# Predictions of a model fitted to DFT

Calculations on MnInF₃ (space group P1̄) with ML-r2SCAN+U yield an effective mass of holes of 0.99 m₀. Calculations on Ba₃Al₂H₂Se₅ (space group Imm2) with ML-r2SCAN meta-GGA yield an effective mass of holes of 1.47 m₀. With ML-r2SCAN+rVV10, we obtain for K₂TiTeS₂ (space group Cmcm) an effective mass of holes of 0.61 m₀. With ML-r2SCAN+U, we obtain for SrY2IrO6 (space group P21/c) an effective mass of holes of 5.3 m₀. With ML-r2SCAN+rVV10, averaged at 300 K, we obtain for NaYZn₂Te₄ (space group P3̄m1) a mean hole effective mass mh* of 0.59 m₀. With ML-r2SCAN meta-GGA, we obtain for Ba2LuO5 (space group P2/c) an effective mass of holes of 4.1 m₀. With ML-r2SCAN meta-GGA, we obtain for In₆WO₁₂ (space group R3̄) an effective mass of holes of 7.1 m₀. Calculations on HI2O5F (space group P1) with ML-r2SCAN+rVV10 yield an effective mass of holes of 2.80 m₀. Calculations on Rb2BeMnBr6 (space group R3) with ML-r2SCAN+rVV10 yield an effective mass of holes of 5.0 m₀. With ML-r2SCAN meta-GGA, we obtain for Na₂Ca₃F₈ (space group C2/m) an effective mass of holes of 11.8 m₀. With ML-r2SCAN+U, we obtain for Sr₂HfMn₅VO₁₆ (space group Pc) an effective mass of holes of 10.1 m₀. With ML-r2SCAN+rVV10, we obtain for BaCaS₂ (space group P4/n) an effective mass of holes of 1.43 m₀. With ML-r2SCAN+rVV10, we obtain for NbSbO₅ (space group C2/c) an effective mass of holes of 2.00 m₀. Calculations on Rb₃ZnSbSe₄ (space group P2₁/c) with ML-r2SCAN+rVV10 yield an effective mass of holes of 4.4 m₀. With ML-r2SCAN+rVV10, we obtain for Cs2LiInBi2 (space group Ibam) an effective mass of holes of 0.58 m₀. Calculations on Cs2CuS2 (space group Immm) with ML-r2SCAN meta-GGA yield an effective mass of holes of 2.15 m₀. With ML-r2SCAN meta-GGA, we obtain for SrRa2Br6·5H2O (space group C2/c) an effective mass of holes of 4.0 m₀. Calculations on Sr₃GeAs₃ (space group R3̄) with ML-r2SCAN meta-GGA yield an effective mass of holes of 1.12 m₀. Calculations on FI (space group Cmcm) with ML-r2SCAN+rVV10 yield an effective mass of holes of 1.01 m₀. Calculations on Sr₂Ga₅O₉(OH)·H₂O (space group P1) with ML-r2SCAN meta-GGA yield an effective mass of holes of 10.3 m₀. With ML-r2SCAN+U, we obtain for CaNi₂O₃(O₂) (space group Pmmn) an effective mass of holes of 2.09 m₀. Calculations on K₂TlCsI₄ (space group P2/m) with ML-r2SCAN+rVV10 yield an effective mass of holes of 2.69 m₀. With ML-r2SCAN meta-GGA, we obtain for SrMg15C8 (space group F-43m) an effective mass of holes of 1.29 m₀. Calculations on Cs₂SnAs₂Se₆ (space group Ibam) with ML-r2SCAN meta-GGA yield an effective mass of holes of 2.13 m₀.